# ML estimates for possibly hypothetical materials

| formula | space group | functional | ratio of absorption cross-section to particle volume for a small sphere suspended in water at wavelengths of 400 to 700 nm [μm²/μm³] |
|---|---|---|---|
| MgZr2ZnSiPt3 | Cm | ML-DFT-r2SCAN | 12.5 |
| ZrCuPd₁₁ | C2/m | ML-DFT-r2SCAN | 14.4 |